Estimates for ideal, clean interfaces

| formula | method | remark | result |
|---|---|---|---|
| tetragonal ZnIn2Se4(100) covered by cubic Fe3Al(100) | ML-predicted r2SCAN+rVV10 | this method failed a lab check: work of separation | work of separation per unit area 1.74 J/m^2 |
| trigonal HfTe2(0001) covered by tetragonal RuO2(100) | ML-predicted r2SCAN+rVV10 | - | work of separation per unit area 0.35 J/m^2 |
| rhombohedral CuGaO2(01-12) covered by tetragonal V8N(110) | ML-predicted r2SCAN+rVV10 | this method failed a lab check: work of separation | work of separation per unit area 2.82 J/m^2 |
| tetragonal CuAl2(110) covered by cubic Ac(110) | ML-predicted r2SCAN+rVV10 | - | work of separation per unit area 2.22 J/m^2 |
| cubic LaPt2(110) covered by cubic TiTc(100) | ML-predicted r2SCAN+rVV10 | - | work of separation per unit area 3.65 J/m^2 |
| cubic Si(111) covered by hexagonal CoSn(10-10) | ML-predicted r2SCAN+rVV10 | this method failed a lab check: work of separation | work of separation per unit area 2.65 J/m^2 |
| P63/mmc V2GaC(10-10) on Pm-3m Ti3InN(110) | ML-predicted r2SCAN+rVV10 | - | work of separation per unit area 3.55 J/m^2 |
| cubic Sc4C3(100) covered by orthorhombic Gd3NbO7(010) | ML-predicted r2SCAN+rVV10 | - | work of separation per unit area 2.27 J/m^2 |
| orthorhombic BiInO3(110) covered by cubic V(100) | ML-predicted r2SCAN+rVV10 | this method failed a lab check: work of separation | work of separation per unit area 3.04 J/m^2 |
| interface between Ga(010) and B-terminated YB2(0001) (aluminium diboride type) | ML-predicted r2SCAN+rVV10 | this method has passed no lab check, and failed one on pairs that react | interface separation energy 3.22 J/m^2 |
| tetragonal Nb3Si(100) covered by orthorhombic ZrSi2(010) | ML-predicted r2SCAN+rVV10 | - | work of separation per unit area 4.02 J/m^2 |
| interface between Cr(110) and PtCoO2(11−20) (delafossite type) | ML-predicted r2SCAN+rVV10 | this method has passed no lab check, and failed one on pairs that react | interface separation energy 3.91 J/m^2 |
| rhombohedral Ba3Nb2O8(01-12) covered by tetragonal MoO2(100) | ML-predicted r2SCAN+rVV10 | this method failed a lab check: work of separation | work of separation per unit area 0.81 J/m^2 |
| Fm-3m TiN(100) on Pm-3m ScPt3(100) | ML-predicted r2SCAN+rVV10 | - | work of separation per unit area 2.46 J/m^2 |
| I4/mmm TiH2(101) on P63/mmc Be(0001) | ML-predicted r2SCAN+rVV10 | - | work of separation per unit area 2.5 J/m^2 |
| cubic ScAl3(100) covered by tetragonal CoPt(100) | ML-predicted r2SCAN+rVV10 | - | work of separation per unit area 4.34 J/m^2 |